Calculated results with some random noise added

{"compound": "alpha-quartz SiO2", "space_group": "P3221", "system": "P on Si's site next to S on O's site", "method": "approximate HSE06", "binding energy of the neutral pair [eV]": 0.55}
{"compound": "alpha-Al2O3", "space_group": "R-3c", "system": "carbon atom occupying an aluminum site next to interstitial hydrogen", "method": "approximate HSE06", "remark": "C_Al–H_i(+2) may not be converged", "pair binding energy for a Fermi level at the valence band's top [eV]": 0.17}
{"compound": "hexagonal La2O3", "space_group": "P-3m1", "system": "Y at a site normally held by La as a nearest neighbour of Y at a site normally held by La", "method": "approximate HSE06", "binding energy for E_F pinned at mid-gap [eV]": 0.08}
{"compound": "monoclinic HfO2", "space_group": "P21/c", "system": "Si_Hf-N_i complex", "method": "approximate HSE06", "remark": "N_i can rearrange into a lower defect", "binding energy (positive if they attract) (Si_Hf(0) + N_i(+3) → Si_Hf–N_i(+3)) [eV]": 2.07}
{"compound": "wurtzite AlN", "system": "titanium atom occupying an aluminum site paired with zinc on the aluminum site", "method": "approximate HSE06", "reaction energy gain for Ti_Al(0) + Zn_Al(-1) → Ti_Al–Zn_Al(-1) [eV]": 0.19}
{"compound": "HfZrO4", "space_group": "Pc", "system": "Al on Hf's site next to W on Hf's site, an ordered alloy", "method": "approximate HSE06", "binding energy evaluated at mid-gap [eV]": 0.47}
{"compound": "2H-MoS2", "space_group": "P63/mmc", "system": "N on the S sublattice immediately neighbouring F at a site normally held by S", "method": "approximate HSE06", "charge-neutral pair binding energy [eV]": 1.5}
{"compound": "wurtzite GaN", "system": "Cd on Ga's site next to Cd on Ga's site", "method": "approximate HSE06", "energy lowering upon pairing, Cd_Ga(0) + Cd_Ga(0) → Cd_Ga–Cd_Ga(0) [eV]": 0}